formula & space group & method & 33 component of the elastic stiffness tensor in Voigt notation [GPa] \\
\hline
Nb$_{2}$TeSe$_{4}$S$_{2}$ & C2/m, no. 12 & ML-r²SCAN+rVV10 & 77 \\